| compound | space group | method | result |
|---|---|---|---|
| triclinic Co₃Cu₂O₂₄P₆Rh | P1 | ML-r²SCAN+U | resistivity times mean free path 219 ×10⁻¹⁶ Ω m² |
| tetragonal NiSbY₂ | P4/mmm | ML-r2SCAN | cohesive energy 4.64 eV/atom |